Within ML-HSE06, Na2RuF6 (space group P4_2/mnm) is found to have an electronic polarizability of 8.0 Å³ per formula unit.
KRb7Hf4I24 (space group I2_13) was studied in ML-HSE06, where its electronic polarizability equals 85 Å³ per formula unit.
Within ML-HSE06, Na5Nb4As5H6O28 (space group P-42m) is found to have an electronic polarizability of 52.5 Å³ per formula unit.
BaCa8U3Cd3O21 (space group P-1) was studied in ML-HSE06, where its electronic polarizability equals 49.0 Å³ per formula unit.
Within ML-r2SCAN, lanthanum vanadate (space group I4_1/a) is found to have an electronic polarizability of 10.5 Å³ per formula unit.
CsNaMgO2 (space group C2/c) was studied in ML-HSE06, where its electronic polarizability equals 8.3 Å³ per formula unit.
Within ML-HSE06, Mg2B24N (space group P-4n2) is found to have an electronic polarizability of 30.1 Å³ per formula unit.
Within ML-r2SCAN, Tl6Te2Pt3Se4O24 (space group P-1) is found to have an electronic polarizability of 64.6 Å³ per formula unit.
Mg2RhH5 (space group P4/nmm) was studied in ML-HSE06, where its electronic polarizability equals 10.3 Å³ per formula unit.
FrSbF4 (space group Immm) was studied in ML-HSE06, where its electronic polarizability equals 10.3 Å³ per formula unit.
Within ML-HSE06, CsClF4 (space group C2) is found to have an electronic polarizability of 8.5 Å³ per formula unit.
Within ML-HSE06, Ca3Al7GaPd3O21 (space group C222) is found to have an electronic polarizability of 42.2 Å³ per formula unit.
Within ML-HSE06, Cu3O(SO4)2 (space group Cmcm) is found to have an electronic polarizability of 17.2 Å³ per formula unit.
Within ML-r2SCAN, MgPtO3 (space group R3c) is found to have an electronic polarizability of 8.4 Å³ per formula unit.
Within ML-HSE06, MgTa2O6 (space group Pbcn) is found to have an electronic polarizability of 12.3 Å³ per formula unit.
Rb3AsO3 (space group P2_13) was studied in ML-HSE06, where its electronic polarizability equals 13.8 Å³ per formula unit.